Estimated by a model fitted to DFT

P6_3/mmc Ti3Al(0001) on Pnma LaBO3(011) / ML-r²SCAN+rVV10 (remark: this method failed a lab check: work of separation) / work of separation W_sep 1.23 J m-2
Fd-3m YNi2(100) on Pnnm FeAs2(010) / ML-r²SCAN+rVV10 (remark: this method failed a lab check: work of separation) / work of separation W_sep 3.18 J m-2
Im-3m Ta(110) on P63/mmc MoS2(0001) / ML-r²SCAN+rVV10 (remark: this method failed a lab check: work of separation) / work of separation W_sep 1.84 J m-2
P63/mmc YSF(0001) on R-3m NaHoS2(0001) / ML-r²SCAN+rVV10 / work of separation W_sep 1.11 J m-2
P6_3/mcm Zr5Ge3(10-10) on P6_3/mmc La(0001) / ML-r²SCAN+rVV10 / work of separation W_sep 2.53 J m-2
P213 CoSi(110) on Pm-3m HfRu(110) / ML-r²SCAN+rVV10 / work of separation W_sep 4.39 J m-2
Fddd SrN6(011) on Imma SiB3(010) / ML-r²SCAN+rVV10 / work of separation W_sep 1.46 J m-2
P4/mmm TiAl(101) on P6_3/mcm Ti5Si3(0001) / ML-r²SCAN+rVV10 / work of separation W_sep 3.54 J m-2
I4/mmm ZrAl3(101) on P4/mmm TiAl(001) / ML-r²SCAN+rVV10 / work of separation W_sep 3.58 J m-2
I4/mmm MoSi2(110) on C2/m TiO(20-1) / ML-r²SCAN+rVV10 / work of separation W_sep 2.66 J m-2
Pbcn Mo2C(010) on Im-3m Cr(110) / ML-r²SCAN+rVV10 / work of separation W_sep 4.26 J m-2
Pm-3m KZnF3(110) on Fd-3m ZnAl2O4(110) / ML-r²SCAN+rVV10 / work of separation W_sep 2.22 J m-2
Fm-3m NiSi2(110) on Cmc2_1 K2Se3(100) / ML-r²SCAN+rVV10 (remark: this method failed a lab check: work of separation) / work of separation W_sep 0.76 J m-2
Fd-3m ZrMo2(110) on Pnma NdGaO3(001) / ML-r²SCAN+rVV10 (remark: this method failed a lab check: work of separation) / work of separation W_sep 2.84 J m-2
P6_3/mcm Zr5Al3C(10-10) on I4_1/a BaMoO4(001) / ML-r²SCAN+rVV10 (remark: this method failed a lab check: work of separation) / work of separation W_sep 1.06 J m-2
Fm-3m Ir(110) on Fm-3m Pt(100) / ML-r²SCAN+rVV10 / work of separation W_sep 4.73 J m-2
P3_112 V6C5(0001) on P6/mmm AlB2(0001) / ML-r²SCAN+rVV10 / work of separation W_sep 4.62 J m-2
Fm-3m Ni(110) on P63/mmc C(0001) / ML-r²SCAN+rVV10 / work of separation W_sep 0.86 J m-2
Pnnm FeAs2(001) on P63/mmc MgMoN2(10-10) / ML-r²SCAN+rVV10 / work of separation W_sep 2.07 J m-2
P-3m1 Ta2C(01-11) on P6_3/mmc Nd(0001) / ML-r²SCAN+rVV10 / work of separation W_sep 2.7 J m-2
I-42m V3S(101) on Fm-3m PaN(111) / ML-r²SCAN+rVV10 / work of separation W_sep 3.46 J m-2
Pm-3m YMg(110) on Pnma LaYO3(110) / ML-r²SCAN+rVV10 (remark: this method failed a lab check: work of separation) / work of separation W_sep 1.6 J m-2
Fm-3m Pd(100) on P-6m2 MoP(0001) / ML-r²SCAN+rVV10 / work of separation W_sep 5.03 J m-2
Cmc2_1 WP2(010) on Immm LiC(101) / ML-r²SCAN+rVV10 (remark: this method failed a lab check: work of separation) / work of separation W_sep 0.41 J m-2